Estimates for ideal, clean interfaces

Compound; Theory; Remark; Result
PtSn2(111) (Fm-3m)/Be(0001) (P6_3/mmc) junction; ML-predicted r²SCAN+rVV10; -; interface separation energy 1.3 J/m2
Pt(111)–Sr-terminated SrHfO3(010) (orthorhombic perovskite structure) interface; ML-predicted r²SCAN+rVV10; this method failed a lab check: a work of adhesion's change between two substrates; work of interfacial separation per unit area 1.2 J/m2
P4/mmm MnGa(001) on C2/m Hf2Te(001); ML-predicted r²SCAN+rVV10; -; interface separation energy 2 J/m2
Ta2B(101) (I4/mcm)/Al(111) (Fm-3m) junction; ML-predicted r²SCAN+rVV10; -; interface separation energy 3.7 J/m2
TiRu(111) (Pm-3m)/TiAlN2(001) (P4/mmm) [rock salt (100)] junction; ML-predicted r²SCAN+rVV10; -; interface separation energy 3.3 J/m2
NdB6(111) (Pm-3m)/BN(0001) (P6_3/mmc) junction; ML-predicted r²SCAN+rVV10; this method failed a lab check: work of separation; interface separation energy 0.3 J/m2
LaRh(010) (Cmcm)/Cu2HgSiS4(010) (Pmn2_1) junction; ML-predicted r²SCAN+rVV10; this method failed a lab check: work of separation; interface separation energy 1.3 J/m2
HfTe2(0001) (P-3m1)/WSe2(0001) (P6_3/mmc) junction; ML-predicted r²SCAN+rVV10; this method failed a lab check: work of separation; interface separation energy 0.3 J/m2
TlAgTe(100) (Pnma)/SrMg2Sb2(0001) (P-3m1) junction; ML-predicted r²SCAN+rVV10; -; interface separation energy 0.7 J/m2
Cu3Al(001) (Pmmn)/Sm2O2Te(102) (I4/mmm) junction; ML-predicted r²SCAN+rVV10; this method failed a lab check: work of separation; interface separation energy 1.2 J/m2
I41md NbP(001) on Cmcm ZrSi2(001); ML-predicted r²SCAN+rVV10; -; interface separation energy 3.7 J/m2
PtSi(101) (Pnma)/Pt(110) (Fm-3m) junction; ML-predicted r²SCAN+rVV10; -; interface separation energy 4.2 J/m2
VB(010) (Cmcm)/Ti3SiC2(0001) (P6_3/mmc) junction; ML-predicted r²SCAN+rVV10; -; interface separation energy 5.3 J/m2
NdSe(100) (Fm-3m)/BaO(100) (Fm-3m) junction; ML-predicted r²SCAN+rVV10; this method failed a lab check: work of separation; interface separation energy 0.8 J/m2
ScNi2(100) (Fd-3m)/Ta3Al2C(110) (P4_132) junction; ML-predicted r²SCAN+rVV10; -; interface separation energy 4.3 J/m2
Pd(111)–N-terminated Ti3AlN(001) (antiperovskite structure) interface; ML-predicted r²SCAN+rVV10; this method has passed no lab check, and failed one on pairs that react; work of interfacial separation per unit area 4.1 J/m2